Machine-learning estimates, not calculations

We ran ML-estimated r²SCAN+rVV10 on tetragonal TiAl₃ (001) on top of hexagonal Ta₃AlC₂ (0001) and found that its work of separation is 4.79 J m⁻².